# Properties predicted by machine learning for possibly hypothetical materials

| formula | space group | case | method | remark | result |
|---|---|---|---|---|---|
| monoclinic ordered MgSe0.2S0.8 | #12 | S and Se on each other's sites, charge: 0 | ML-r2SCAN+rVV10 | - | defect formation energy E_form of a closely spaced antisite pair -0.1 eV |
| PdTe(10-10) (P63/mmc) on AlGaAs2(112) (P-4m2) [zincblende (110)] | - | - | ML-r2SCAN+rVV10 with HSE06 band edges | this method failed a lab check | n-type Schottky barrier 1.1 eV |
| double perovskite Ca2LaNbO6 | - | (001) face | ML-r²SCAN | - | surface energy γ 1.0 J/m² |
| a-SiO2/a-HfO2 interface with La–Sc oxide interlayer (cation ratio 75:25) | - | - | ML-r²SCAN | a learned potential made the glass; this method failed a lab check; the HfO2 is largely crystalline | ΔVt -0.54 V |
| Nb28Ir35Pd7Pt3W | P4/mmm | - | ML-r²SCAN | - | E_form -0.6 eV/atom |
| tetragonal ordered GaP0.5As0.5 | #115 | (112) face | an ML model of the study of adsorption in HSE06 (starting from r2SCAN's structures) | - | energy of hydrogen adsorption with the Heyd–Scuseria–Ernzerhof (HSE06) functional 0.4 eV |
| monoclinic H2TeO4 | #14 | - | ML-r²SCAN | without LO-TO splitting | highest optical phonon frequency at Γ 2969 cm⁻¹ |
| Cr3Ge/Ga2AsP(001) | - | - | ML-r2SCAN with HSE06 band edges | this method failed a lab check | n-type Schottky barrier 1.1 eV |
| tetragonal LuZn2Ga4 | #139 | (301) face | ML-r²SCAN | - | surface energy γ 0.8 J/m² |
| rhombohedral Zr2MoFe3 | #166 | - | ML-r²SCAN | - | elastic shear modulus 66 GPa |
| orthorhombic Ba6Sr2Ga11Cu3 | #25 | (010) face | ML-r²SCAN | - | surface energy γ 0.5 J/m² |
| β-In0.5Al1.5O3/β-Ga0.5Al1.5O3 interface on a (−201) β-Al0.75Ga1.25O3 substrate | - | - | an ML model of a dielectric-dependent hybrid + SOC | this method failed a lab check | VBO (β-Al1.5In0.5O3 relative to β-Al1.5Ga0.5O3) 0.4 eV |
| cubic SrTe | #225 | H in an interstitial position, optimal growth conditions for forming the defect | ML-r2SCAN+rVV10 with HSE06 band edges | further charges may be stable | formation energy with the Fermi level at midgap 2.2 eV |
| tetragonal LaMgGe2 | #141 | - | ML-r²SCAN | - | compression modulus 68 GPa |
| monoclinic Sc2AlZnIn7Se16 | #15 | (100) face | ML-r²SCAN | - | surface energy γ 0.3 J/m² |
| Ag4Au8In | Pmm2 | - | ML-r²SCAN | - | E_form -0.1 eV/atom |